| compound | space group | case | method | migration barrier [eV] |
|---|---|---|---|---|
| LaAlWO6 | P312, no. 149 | migration of the O vacancy, ion charge: -2, path: the easiest | ML-r2SCAN on a learned potential's paths | 0.9 |
| Au4Zr3O12 | P-1, no. 2 | migration of the Au vacancy, ion charge: 3, path: the easiest | ML-HSE06 on a learned potential's paths | 2.0 |
| Ho2Cd3TeS5 | F-43m, no. 216 | Cd_{i} diffusion, ion charge: 2, path: the easiest | ML-r2SCAN on a learned potential's paths | 0.5 |
| Sr3ZnS4 | I-4, no. 82 | migration of the Zn vacancy, ion charge: 2, path: the easiest | ML-HSE06 on a learned potential's paths | 1.5 |